Estimated by a model fitted to DFT

Q: What does ML-predicted r2SCAN+rVV10 give for the Im-3m Li(100)/Im-3m K(100) interface?
A: The interfacial work of separation is 0.36 J/m².

Q: What does ML-predicted r2SCAN+rVV10 give for the P63/mmc V2AlC(0001)/P6/mmm VB2(10-12) interface?
A: The interfacial work of separation is 4.83 J/m².

Task: estimate the ML-predicted r2SCAN+rVV10 result for the P63/mmc Ti(10-10)/Pnma CaH2(001) interface (remark: this method failed a lab check: work of separation).
Answer: interfacial work of separation 1.77 J/m²

Q: What does ML-predicted r2SCAN+rVV10 give for the Fm-3m Al(111)/Im-3m Cr(110) interface?
A: The interfacial work of separation is 3.83 J/m².

Q: What does ML-predicted r2SCAN+rVV10 give for the I41/a CaMoO4(001)/Cmc21 Bi2SiO5(100) interface?
A: The interfacial work of separation is 1.21 J/m².

Q: What does ML-predicted r2SCAN+rVV10 give for P21/m Nb2Se3(10-1) on Im-3m Li(100)?
A: The interfacial work of separation is 1.6 J/m².

Q: What does ML-predicted r2SCAN+rVV10 give for Pm-3n Mo3Si(100) on Fm-3m Ir(110)?
A: The interfacial work of separation is 5.89 J/m².

Q: What does ML-predicted r2SCAN+rVV10 give for the Fm-3m RbF(100)/R-3m SrCN2(11-20) interface?
A: The interfacial work of separation is 0.47 J/m².

Task: estimate the ML-predicted r2SCAN+rVV10 result for I4/mmm HfH2(101) on P-3m1 Sc2C(01-11).
Answer: interfacial work of separation 1.95 J/m²

Task: estimate the ML-predicted r2SCAN+rVV10 result for the Fm-3m NbC(100)/Fm-3m Rh(111) interface.
Answer: interfacial work of separation 3.69 J/m²

Task: estimate the ML-predicted r2SCAN+rVV10 result for the Im-3m Na(100)/P-4m2 AlInP2(112) [zincblende (110)] interface (remark: this method failed a lab check: work of separation).
Answer: interfacial work of separation 1.02 J/m²

Task: estimate the ML-predicted r2SCAN+rVV10 result for the Pnma PtSi(101)/Pm-3m VTc(111) interface.
Answer: interfacial work of separation 4.17 J/m²

Q: What does ML-predicted r2SCAN+rVV10 give for the I4/mcm Nb5Ge3(211)/Im-3m Na(110) interface?
A: The interfacial work of separation is 1.22 J/m².

Task: estimate the ML-predicted r2SCAN+rVV10 result for the Fm-3m Th(100)/Pm-3m LaMg(110) interface.
Answer: interfacial work of separation 1.76 J/m²

Q: What does ML-predicted r2SCAN+rVV10 give for the I4/mcm Ta5Ge3(110)/P-62m Pd2Si(11-21) interface?
A: The interfacial work of separation is 3.58 J/m².

Q: What does ML-predicted r2SCAN+rVV10 give for Fddd RuAl2(001) on Fm-3m PbF2(111)?
A: The interfacial work of separation is 0.93 J/m².

Task: estimate the ML-predicted r2SCAN+rVV10 result for the Pm-3m SmRh(100)/P42/mnm IrO2(110) interface.
Answer: interfacial work of separation 4.73 J/m²

Task: estimate the ML-predicted r2SCAN+rVV10 result for the P4/mmm NbRu(101)/P41212 Ti5Si4(001) interface.
Answer: interfacial work of separation 4.3 J/m²

Task: estimate the ML-predicted r2SCAN+rVV10 result for the Pm-3n V3Sb(100)/Fm-3m Pt(111) interface.
Answer: interfacial work of separation 4.73 J/m²

Task: estimate the ML-predicted r2SCAN+rVV10 result for the Cmc21 BaMgF4(010)/F-43m CdTe(110) interface.
Answer: interfacial work of separation 0.21 J/m²

Q: What does ML-predicted r2SCAN+rVV10 give for the C2/m Ta2Te3(20-1)/Pmmn Cu3Al(100) interface?
A: The interfacial work of separation is 0.82 J/m².

Task: estimate the ML-predicted r2SCAN+rVV10 result for the Al3Sc(111)/La-terminated X1 oxyorthosilicate-structured La2SiO5(010) interface (remark: this method failed a lab check: a work of adhesion's change between two substrates).
Answer: interfacial work of separation 1.36 J/m²

Q: What does ML-predicted r2SCAN+rVV10 give for the Fm-3m Rh2P(111)/Pnma HfSi(001) interface?
A: The interfacial work of separation is 3.93 J/m².

Q: What does ML-predicted r2SCAN+rVV10 give for P6/mmm YSi2(11-20) on P-3m1 CaMg2Sb2(0001) (remark: this method failed a lab check: work of separation)?
A: The interfacial work of separation is 0.92 J/m².

Task: estimate the ML-predicted r2SCAN+rVV10 result for Fm-3m Ac(111) on P-4m2 AlGaAs2(001) [zincblende (100)] (remark: this method failed a lab check: work of separation).
Answer: interfacial work of separation 1.87 J/m²

Q: What does ML-predicted r2SCAN+rVV10 give for the R-3m Sb(0001)/Im-3m K(111) interface?
A: The interfacial work of separation is 0.72 J/m².

Q: What does ML-predicted r2SCAN+rVV10 give for the Pd(111)/trigonal boria-structured B2O3(01−11) interface (remark: this method failed a lab check: a work of adhesion's change between two substrates)?
A: The interfacial work of separation is 0.48 J/m².

Q: What does ML-predicted r2SCAN+rVV10 give for Cmc21 Cs2Se3(110) on Fd-3m Ge(100)?
A: The interfacial work of separation is 0.69 J/m².

Task: estimate the ML-predicted r2SCAN+rVV10 result for P63mc CdS(11-20) on P213 RuSi(110).
Answer: interfacial work of separation 1.42 J/m²

Q: What does ML-predicted r2SCAN+rVV10 give for the Al(001)/orthorhombic perovskite-structured LaInO3(010) interface (remark: this method failed a lab check: a work of adhesion's change between two substrates)?
A: The interfacial work of separation is 2.94 J/m².

Task: estimate the ML-predicted r2SCAN+rVV10 result for P-62m Pt2Ge(10-10) on P-3m1 CaCd2P2(0001) (remark: this method failed a lab check: work of separation).
Answer: interfacial work of separation 1.56 J/m²

Q: What does ML-predicted r2SCAN+rVV10 give for the P4/mmm NbIr(101)/P63/mmc Sm(0001) interface?
A: The interfacial work of separation is 3.41 J/m².